Machine-learning estimates for known or invented materials (not calculations):

Hf3Si2 in P4/mbm, (211) surface
functional: ML-DFT (r2SCAN)
NH₃ adsorption energy (r2SCAN): -1.58 eV

amorphous In44Sn38Cu18 oxide
functional: ML-DFT (r2SCAN)
remark: a learned potential made the glass
ε_s: 15.6

a-Se₅₀Sb₃₅P₈Ge₇
functional: ML-r2SCAN+rVV10
remark: a learned potential made the glass
per-atom formation energy: -0.11 eV per atom

a-Te₉₃Ge₄Ga₃
functional: ML-r2SCAN with HSE06's shift
remark: a learned potential made the glass; this method failed a lab check
estimated optical gap E_opt from Tauc extrapolation: 0.51 eV

PdCoO₂ contact to BP(001)
functional: ML-DFT (r2SCAN)
energy per unit interface area: -1.92 J m⁻²

Ca2LaYGa2O8 in Pmc21, (110) surface
functional: ML-DFT (r2SCAN)
specific surface energy: 1.28 J m⁻²

amorphous Zr74Na14Y12 oxynitride with 51% N
functional: ML-DFT (r2SCAN)
remark: a learned potential made the glass
ε_s: 25.2

MnCoSi (manganese cobalt silicide) in P6̄2m
functional: ML-DFT-PBEsol
bulk resistivity at room temperature: 48 micro-ohm cm

ZnCo₂SnO₆ (zinc cobalt tin oxide) in R3
functional: ML-DFT (r2SCAN)
clamped-ion permittivity ε_∞ computed with the r2SCAN functional: 6.55

Zr4Fe2Ni4PtAu3 in Pm
functional: ML-DFT (r2SCAN)
enthalpy of formation: -0.46 eV per atom

B1 HoAs(100) deposited on tetragonal GeO₂(110), lattice match 2
functional: ML-r2SCAN+rVV10 with HSE06 band edges
remark: this method failed a lab check; 4f levels left out
Schottky barrier to the conduction band: 0.18 eV

ZrTi2Mo in P4/mmm, neutral Ti vacancy, Ti-rich
functional: ML-DFT (r2SCAN)
defect formation energy: 2.32 eV

Re₂YSiC(111) slab in Cmcm
functional: ML-r2SCAN+rVV10
specific surface energy: 2.48 J m⁻²

CdIn4P4Se in R3m, N on Se's site, in the growth that favours it most
functional: ML-r2SCAN+rVV10 with HSE06 band edges
remark: further charges may be stable
defect formation energy with E_F halfway between the VBM and CBM: 2.21 eV

Ge₃SiTe₅ in P3̄
functional: ML-DFT (r2SCAN)
bulk modulus: 17.2 GPa

In₄CaAs₄Se in R3m
functional: ML-DFT (r2SCAN)
clamped-ion permittivity ε_∞ computed with the r2SCAN functional: 10.5

BaSr₃Ti₄O₁₂ (barium strontium titanium oxide) in R3̄, Ba vacancy migration, ion charge: 2, path: the easiest
functional: ML-HSE06 on a learned potential's paths
migration barrier E_m: 4.20 eV

Sr2CoIn in P21/m
functional: ML-DFT (r2SCAN)
enthalpy of formation: -0.09 eV per atom

rhombohedral PdCoO₂(011̄2) deposited on rhombohedral LaCuO₂(011̄2)
functional: ML-r2SCAN+rVV10 with HSE06 band edges
remark: this method failed a lab check
Schottky barrier to the conduction band: 2.18 eV

interface of KTaO₃ with La₀.₅Bi₀.₅LuO₃ on CaZrO₃(001)
functional: an ML model of a dielectric-dependent hybrid with spin–orbit coupling
remark: this method failed a lab check
conduction band discontinuity ΔE_c (positive if higher in La₀.₅Bi₀.₅LuO₃): 1.22 eV

yttrium digermanate(1̄11) slab in P1̄
functional: ML-DFT (r2SCAN)
specific surface energy: 0.99 J m⁻²

Cu(001) on Mo₂N(001) (anti-anatase structure)
functional: ML-r2SCAN+rVV10
remark: this method failed a lab check
work of interfacial separation per unit area: 3.02 J m⁻²

Rh in Fm-3m, dilute Ba solute
functional: ML-DFT (r2SCAN)
solution energy relative to the elemental solute: 4.06 eV

Hf₂WSi₂ (hafnium tungsten silicide) in P4/mbm, (110) facet
functional: ML-DFT (r2SCAN)
work function Φ: 4.05 eV

MgEr contact to ZnTe(001)
functional: ML-DFT (r2SCAN)
energy per unit interface area: -1.03 J m⁻²

Sr3Zn3In in Cmcm, (130) surface
functional: ML-DFT (r2SCAN)
r²SCAN ΔE_ads(H): -0.64 eV

Li3Nb3N2O8F8 in Pc
functional: ML-hybrid DFT (HSE06)
estimated band gap E_g: 4.10 eV

a-ZrO₂–Nb₂O₅–TiO₂ (71.2 mol% ZrO₂, 13 mol% Nb₂O₅, 15.8 mol% TiO₂)
functional: ML-r2SCAN+rVV10
remark: a learned potential made the glass
per-atom formation energy: -3.42 eV per atom

a-Ge₅₁Ni₂₇N₂₂
functional: ML-DFT (r2SCAN)
remark: a learned potential made the glass
per-atom formation energy: 0.08 eV per atom

SnIn₄AlTm₃O₁₄ in P2₁/c
functional: ML-DFT (r2SCAN)
hole mass: 4.0 m_0

V₂AsSe in P2₁/m
functional: ML-PBEsol with spin–orbit coupling
bulk resistivity at room temperature: 119 micro-ohm cm

P4/nmm LaOCl(001) on P-421m BaS3(101)
functional: ML-r2SCAN+rVV10
remark: this method failed a lab check
interface separation energy: 0.35 J m⁻²